* AlAu$_{2}$CaSi (Imm2): ML-r2SCAN meta-GGA product of resistivity and electron mean free path along the most favourable axis 11.8 ×10⁻¹⁶ Ω m²